Neural-network predictions for known or invented materials

[ML-DFT-r2SCAN] Ti2AgAl3 in R-3m, No. 166: plasma frequency ωp = 3.23 eV
[ML-DFT-r2SCAN] ordered K0.25Li0.75PaO3 in Im-3, No. 204: effective mass (holes) = 1.64 m₀
[ML-r2SCAN+rVV10 with HSE06 band edges] Nb2O5 (100)/CoAl (110) interface: Schottky barrier height for electrons = 0.49 eV
[ML-DFT-r2SCAN] NdMoReO8 in P21/c, No. 14: K0 = 33.8 GPa